Values estimated by a neural network for known or invented materials

When a-S40Sb18Si42 is calculated with an ML model of a learned potential, the dens. is 2.91 g/cm³.